Task: estimate the ML-DFT (r2SCAN) result for Al3F14Li3Na3 in P-1, #2.
Answer: ion-clamped dielectric constant (r²SCAN) 2.02

Task: estimate the ML-DFT (r2SCAN) result for BMgNNi in P4/nmm, #129.
Answer: estimated E_g 0.00 eV

Task: estimate the ML-r2SCAN+rVV10 result for Pb(001) on Ti-ended Ti2SC(0001) (211 MAX structure) (remark: this method failed a lab check).
Answer: interfacial cleavage energy 2.66 J m-2

Q: What does ML-DD-RSH-CAM give for V_S in Cr5GaS8 in Cm, #8 (remark: further charges may be stable)?
A: The charge-state transition level (−/0) referenced to the VBM is 1.59 eV.

Q: What does ML-DFT (r2SCAN) give for Lu3W on amorphous ZrO2 (remark: a learned potential made the glass; this method failed a lab check)?
A: The effective work function of the metal on the dielectric is 3.56 eV.

Q: What does ML-hybrid DFT (HSE06) give for V_Ga in AgCd2GaSe4 in I-42m, #121 (remark: further charges may be stable)?
A: The charge-state transition level (0/+) referenced to the VBM is 0.58 eV.

Q: What does ML-r2SCAN+rVV10 give for KHoS2 in R-3m?
A: The lattice contribution to the thermal conductivity at 300 K (directional average, single isotope per element, r2SCAN + BTE) is 5.4 W/m-K.

Task: estimate the ML-DFT (r2SCAN) result for C8Co2LiTi8 in P4/nmm, #129.
Answer: estimated E_g 0.00 eV

Q: What does ML-r2SCAN+rVV10 with HSE06 band edges give for GaS(0001) (P63/mmc) on ZnS(100) (F-43m)?
A: The band offset VBM(GaS) − VBM(ZnS) is -0.59 eV.

Task: estimate the ML-r2SCAN+rVV10 result for a Cd(0001)/Sr-terminated SrZrO3(101) stack (remark: this method failed a lab check).
Answer: interfacial cleavage energy 0.69 J m-2

Q: What does ML-r2SCAN+rVV10 with HSE06 band edges give for V_S in KLaS4 in P4/nbm, #125 (at the chemical potential limit most favorable to the defect) (remark: further charges may be stable)?
A: The E_form (E_F at midgap) is 0.84 eV.

Task: estimate the ML-r2SCAN+rVV10 result for La4Lu3S16Y in I-42m, #121 (temperature: 300 K).
Answer: monoisotopic lattice thermal conductivity 2.00 W/m-K

Task: estimate the ML-r2SCAN+rVV10 result for the (10-12) surface of HfTiC in P-31m.
Answer: E_vac − E_F 3.76 eV

Task: estimate the ML-r2SCAN, quasi-harmonic to first order result for Th2AlC in P63/mmc.
Answer: r2SCAN-calculated average linear thermal expansivity at T = 300 K 8.6 ppm/°C

Q: What does ML-DFT (r2SCAN) give for ErGa7Se12 in P-1?
A: The ion-clamped dielectric constant (r²SCAN) is 6.47.

Q: What does ML-r2SCAN+rVV10 give for the GeO2(100) (P42/mnm)/Co2MnAl(110) (Fm-3m) interface (remark: this method failed a lab check)?
A: The work of separation (WoS) is 2.28 J m-2.

Task: estimate the ML-r2SCAN+rVV10 result for melt-quenched amorphous silicon-arsenic-tellurium (58 at.% Si, 4 at.% As and 38 at.% Te) (remark: a learned potential made the glass).
Answer: mass per unit volume 3.89 g/cm^3

Task: estimate the ML-HSE06 + spin-orbit coupling result for the interface of Al0.4375In0.5625As with GaSb0.4375As0.5625, pseudomorphic on InP(001) (remark: this method failed a lab check).
Answer: band offset CBM(GaAs0.5625Sb0.4375) − CBM(In0.5625Al0.4375As) 0.00 eV

Task: estimate the ML-DFT (r2SCAN) result for CeCuSe2 in P21/c, #14 (remark: without LO-TO splitting).
Answer: highest Γ-point phonon frequency 200 cm^-1

Task: estimate the ML-r2SCAN+rVV10 result for arsenic(V) sulfide in Imm2, #44.
Answer: estimated E_g 1.63 eV

Task: estimate the ML-r2SCAN with HSE06 band edges result for Si vacancy in HfSiO4 in I41/amd (remark: further charges may be stable).
Answer: charge-state transition level (−/0) referenced to the VBM 2.43 eV

Q: What does ML-r2SCAN with HSE06 band edges give for Ta_Na in ordered Cs1.5Na0.5WS4 in P-3m1, #164 (remark: further charges may be stable)?
A: The charge-state transition level (−/0) referenced to the VBM is 3.12 eV.

Task: estimate the ML-DFT (r2SCAN) result for B2Er2Li2O10Se in P21/c, #14.
Answer: static dielectric constant κ 10.2

Q: What does ML-r2SCAN with HSE06 band edges give for LaIr2 on Ge(001) (remark: this method failed a lab check)?
A: The n-type SBH is 0.40 eV.

Task: estimate the ML-DFT (r2SCAN) result for AlBeO4Y in Pnma, #62.
Answer: estimated E_g 5.47 eV

Task: estimate the ML-HSE06 + spin-orbit coupling result for the interface of AlP0.4375As0.5625 with In0.4375Ga0.5625As0.6875P0.3125, pseudomorphic on GaAs(001) (remark: this method failed a lab check).
Answer: band offset CBM(In0.4375Ga0.5625As0.6875P0.3125) − CBM(AlAs0.5625P0.4375) -0.08 eV

Q: What does ML-r2SCANh give for HfK2S3SeZn in Cm, #8?
A: The estimated E_g is 1.97 eV.

Task: estimate the ML-DFT (r2SCAN) result for a (110)-oriented AsCuNi2Se4 surface in I-4, #82.
Answer: surface formation energy 0.40 J m-2

Q: What does ML-r2SCAN+rVV10 with HSE06 band edges give for Pd(001) on CaSnO3(001) (orthorhombic perovskite structure)?
A: The n-type SBH is 1.25 eV.

Task: estimate the ML-DFT (r2SCAN) result for a (12-30)-oriented GePd6SbSn surface in P-6, #174.
Answer: E_vac − E_F 4.65 eV

Q: What does ML-DFT (r2SCAN) give for melt-quenched amorphous Si20.5B19O42.3N18.1 (remark: a learned potential made the glass)?
A: The static relative permittivity is 4.42.

Task: estimate the ML-DFT (r2SCAN) result for Zr24Ti2Sb3S4 in I212121.
Answer: estimated E_g 0.00 eV